| Crystal | Symmetry | System | Functional | Remark | Result |
|---|---|---|---|---|---|
| Mg3V2O8 | No. 166 | substitutional Si impurity at the vanadium site | ML-r²SCAN with HSE06 band edges | further charges may be stable | (0/-) charge transition level above the VBM 1.5 eV |
| BiMnAlO6 | P-31c | - | ML-r²SCAN | - | formation energy -1.9 eV/atom |
| Li2SnSe3 | No. 12 | - | ML-r²SCAN+rVV10 | - | elastic shear modulus 27 GPa |
| Sr2TaFeP2Pb4O15 | No. 1 | 300 K | ML-r²SCAN | - | lattice thermal conductivity κl in the absence of isotopic disorder 0.9 W m⁻¹ K⁻¹ |
| Tl2WOF5 | No. 107 | - | ML-r²SCAN+U+rVV10 | - | electron band mass 1.0 m0 |
| CaHg2TeO6 | No. 148 | - | ML-DD-r²SCANH | - | estimated band-gap energy 3.2 eV |
| La0.5As0.5/Si0.15625Ge0.78125Sn0.0625 on Si0.78125Ge0.21875(001) | - | - | ML-HSE06 with spin–orbit coupling | this method failed a lab check | ΔEc (Si0.15625Ge0.78125Sn0.0625 relative to La0.5As0.5) 0.4 eV |
| β-Al0.5Ga1.5O3/β-Al2O3 on β-Al1.25In0.25Ga0.5O3(010) | - | - | an ML model of a dielectric-dependent hybrid with spin–orbit coupling | this method failed a lab check | ΔEv (β-Al0.5Ga1.5O3 relative to β-Al2O3) 0.2 eV |
| SrNiPdBi2 | C2/m | (40-1) surface | ML-r²SCAN+rVV10 | - | electron work function 3.7 eV |
| NaCa3GeSe3 | No. 111 | - | ML-r²SCAN | - | elastic shear modulus 25 GPa |
| 1L-BiOI/Ta(111) | - | - | ML-r²SCAN+rVV10 with HSE06 band edges | this method failed a lab check | n-type SBH -0.7 eV |
| P63/mmc InSe(0001) on Fm-3m LaP(100) | - | - | ML-r²SCAN+rVV10 with HSE06 band edges | - | ΔEv (InSe relative to LaP) -1.3 eV |
| TiO2-Ga2O3-TeO2-Bi2O3 glass (molar ratio 40.3:19.5:34:6.3) | - | - | ML-r²SCAN+rVV10 | a learned potential made the glass | modulus of elasticity in tension 73 GPa |
| Si0.48B0.26Sr0.14Zr0.12O0.85N0.59 glass | - | - | ML-r²SCAN+rVV10 | a learned potential made the glass | modulus of elasticity in tension 93 GPa |
| V3Ir contact on AlGaAs2(110) | - | - | ML-r²SCAN with HSE06 band edges | this method failed a lab check | n-type SBH 0.8 eV |
| Si0.55Mg0.45O0.81N0.49 glass | - | - | ML-r²SCAN | a learned potential made the glass | estimated band gap including tail states 3.2 eV |
| Y6Mg14Ti3Pt27Au4 | P1 | - | ML-r²SCAN | - | elastic shear modulus 54 GPa |
| C7H9LiO9Se | No. 2 | - | ML-r²SCAN+rVV10 | - | mh* 7 m0 |
| LaTiRhCo | F-43m | - | ML-r²SCAN | - | bare plasma frequency ωpl 3.7 eV |
| Be in the Cu matrix (T = 500 K) | - | - | ML-r²SCAN | - | intergranular segregation free energy -0.4 eV |
| β-(AlxIn1−x)2O3 (x = 0.75)–β-Ga2O3 heterointerface, coherently strained to (010)-oriented β-Al1.5In0.25Ga0.25O3 | - | - | an ML model of a dielectric-dependent hybrid with spin–orbit coupling | this method failed a lab check | ΔEc (β-Ga2O3 relative to β-Al1.5In0.5O3) -0.8 eV |
| BiAlxSc1−xO3 (x = 0.75)–PbTiO3 heterointerface, coherently strained to (001)-oriented CaZrO3 | - | - | an ML model of a dielectric-dependent hybrid with spin–orbit coupling | this method failed a lab check | ΔEv (BiAl0.75Sc0.25O3 relative to PbTiO3) -0.5 eV |
| Zr4TaZn3 | I4/mcm | (110) surface | ML-r²SCAN | - | electron work function 3.9 eV |
| film of LaNi2(110) on BeSe(110) | - | - | ML-r²SCAN+rVV10 with HSE06 band edges | this method failed a lab check | n-type SBH 1.4 eV |